Values estimated by a neural network for possibly hypothetical materials.

HfO$_2$ (101) [P4$_2$/nmc]/Ca$_3$BiN (100) [Pm$\bar{3}$m] heterojunction; ML-r2SCAN+rVV10 with HSE06 band edges; valence offset (film less substrate): -4.8 eV
Sb$_2$Te$_3$ (0001) [R$\bar{3}$m]/KMgF$_3$ (100) [Pm$\bar{3}$m] heterojunction; ML-r2SCAN+rVV10 with HSE06 band edges; valence offset (film less substrate): 4.4 eV
Pnnm RuAs2(010) on I41/a NbO2(100); ML-r2SCAN+rVV10 with HSE06 band edges; valence offset (film less substrate): 0.0 eV
Fm-3m PbTe(100) on F-43m AgI(110); ML-r2SCAN+rVV10 with HSE06 band edges; valence offset (film less substrate): 0.7 eV
TlI (010) [Cmcm]/SnO$_2$ (100) [P4$_2$/mnm] heterojunction; ML-r2SCAN+rVV10 with HSE06 band edges; valence offset (film less substrate): 3.1 eV
Rb$_2$PtS$_2$ (011) [Immm]/CuAlS$_2$ (101) [I$\bar{4}$2d] heterojunction, lattice match 2; ML-r2SCAN+rVV10 with HSE06 band edges; valence offset (film less substrate): 1.1 eV
Fm-3m PbTe(100) on Pm-3m Mg3NF3(100); ML-r2SCAN+rVV10 with HSE06 band edges; valence offset (film less substrate): 2.1 eV
P2/c InTaO4(11-1) on P63/mmc GaS(0001); ML-r2SCAN+rVV10 with HSE06 band edges; valence offset (film less substrate): -1.9 eV
SrZnOS (010) [Cmcm]/Y$_2$O$_3$ (110) [Ia$\bar{3}$] heterojunction; ML-r2SCAN+rVV10 with HSE06 band edges; valence offset (film less substrate): 0.8 eV
BaGeO$_3$ (001) [P2$_1$2$_1$2$_1$]/LiF (100) [Fm$\bar{3}$m] heterojunction; ML-r2SCAN+rVV10 with HSE06 band edges; valence offset (film less substrate): 2.3 eV
Hf$_2$N$_2$S (01$\bar{1}$1) [P$\bar{3}$m1]/BiAlO$_3$ (11$\bar{2}$0) [R3c] heterojunction; ML-r2SCAN+rVV10 with HSE06 band edges; valence offset (film less substrate): 2.1 eV
BaSnO$_3$ (100) [Pm$\bar{3}$m]/RbI (110) [Fm$\bar{3}$m] heterojunction; ML-r2SCAN+rVV10 with HSE06 band edges; valence offset (film less substrate): -0.8 eV
R-3 NaBiO3(0001) on R-3 Y6WO12(11-20); ML-r2SCAN+rVV10 with HSE06 band edges; valence offset (film less substrate): -1.8 eV
TiO$_2$ (101) [I4$_1$/amd]/TaON (11$\bar{1}$) [P2$_1$/c] heterojunction; ML-r2SCAN+rVV10 with HSE06 band edges; valence offset (film less substrate): -1.3 eV
ZnTe (110) [F$\bar{4}$3m]/La$_2$GeI$_2$ (0001) [R$\bar{3}$m] heterojunction; ML-r2SCAN+rVV10 with HSE06 band edges; valence offset (film less substrate): -0.2 eV
Bi$_2$Al$_4$O$_9$ (001) [Pbam]/La$_2$O$_2$Te (101) [I4/mmm] heterojunction; ML-r2SCAN+rVV10 with HSE06 band edges; valence offset (film less substrate): -2.2 eV
CuI (111)A [F$\bar{4}$3m]/Au$_2$O$_3$ (010) [Fdd2] heterojunction; ML-r2SCAN+rVV10 with HSE06 band edges; valence offset (film less substrate): 0.7 eV
CaGa$_2$As$_2$ (10$\bar{1}$4) [R$\bar{3}$m]/SiO$_2$ (10$\bar{1}$0) [P3$_2$21] heterojunction; ML-r2SCAN+rVV10 with HSE06 band edges; valence offset (film less substrate): 5.3 eV
BaS (100) [Fm$\bar{3}$m]/ZnS (110) [F$\bar{4}$3m] heterojunction; ML-r2SCAN+rVV10 with HSE06 band edges; valence offset (film less substrate): 0.2 eV
Sr$_2$GeSe$_4$ (010) [Ama2]/Cu$_2$ZnSnS$_4$ (100) [I$\bar{4}$] heterojunction; ML-r2SCAN+rVV10 with HSE06 band edges; valence offset (film less substrate): 0.0 eV
FeSi (100) [P2$_1$3]/ZnIn$_2$Te$_4$ (100) [I$\bar{4}$] heterojunction; ML-r2SCAN+rVV10 with HSE06 band edges; valence offset (film less substrate): -0.1 eV
P63mc BeO(0001)A on P-3m1 HfS2(0001); ML-r2SCAN+rVV10 with HSE06 band edges; valence offset (film less substrate): -2.0 eV
SiO$_2$ (01$\bar{1}$1) [P3$_2$21]/LaYO$_3$ (100) [Pnma] heterojunction; ML-r2SCAN+rVV10 with HSE06 band edges; valence offset (film less substrate): -1.8 eV
PbS (100) [Fm$\bar{3}$m]/RuTe$_2$ (100) [Pa$\bar{3}$] heterojunction; ML-r2SCAN+rVV10 with HSE06 band edges; valence offset (film less substrate): 0.7 eV
Bi$_2$Al$_4$O$_9$ (100) [Pbam]/Pb$_2$ZrTiO$_6$ (100) [I4mm] [perovskite (110)] heterojunction; ML-r2SCAN+rVV10 with HSE06 band edges; valence offset (film less substrate): -0.4 eV
CaSe (100) [Fm$\bar{3}$m]/Ta$_2$O$_5$ (111) [C2/c] heterojunction; ML-r2SCAN+rVV10 with HSE06 band edges; valence offset (film less substrate): 2.8 eV
AlSb (110) [F$\bar{4}$3m]/CaMg$_2$Bi$_2$ (0001) [P$\bar{3}$m1] heterojunction; ML-r2SCAN+rVV10 with HSE06 band edges; valence offset (film less substrate): -0.7 eV
P63mc PbI2(0001) [4H polytype] on Pnma GeS(100); ML-r2SCAN+rVV10 with HSE06 band edges; valence offset (film less substrate): -1.5 eV
ZnTe (110) [F$\bar{4}$3m]/HfO$_2$ (110) [Fm$\bar{3}$m] heterojunction, lattice match 3; ML-r2SCAN+rVV10 with HSE06 band edges; valence offset (film less substrate): 2.7 eV
P42/mnm SnO2(110) on F-43m HfPdSn(110); ML-r2SCAN+rVV10 with HSE06 band edges; valence offset (film less substrate): -3.1 eV
SiO$_2$ (01$\bar{1}$1) [P3$_2$21]/La$_2$O$_3$ (0001) [P$\bar{3}$m1] heterojunction; ML-r2SCAN+rVV10 with HSE06 band edges; valence offset (film less substrate): -1.7 eV
In$_2$O$_3$ (100) [Ia$\bar{3}$]/V$_2$MoO$_8$ (010) [Cmm2] heterojunction; ML-r2SCAN+rVV10 with HSE06 band edges; valence offset (film less substrate): -0.4 eV